Rough figures, taken from calculations and perturbed at random

With approximate HSE06, we obtain for Mg occupying one Si site and Ge at a site normally held by Si side by side in alpha-quartz SiO2 in P3221 a 0/-1 level, VBM-referenced of 2.65 eV.